amorphous Al22.6Zr8.2Ti6.3O62.9; ML-r2SCAN+rVV10 (remark: a learned potential made the glass); density 3.9 g/cm³
amorphous Ge35Sb6S47Te12; ML-r2SCAN+rVV10 (remark: a learned potential made the glass); density 3.8 g/cm³
amorphous Ta74Al21Si5 oxide; ML-r2SCAN+rVV10 (remark: a learned potential made the glass); density 6.6 g/cm³
amorphous Co71B15P14; ML-r²SCAN (remark: a learned potential made the glass); density 7.9 g/cm³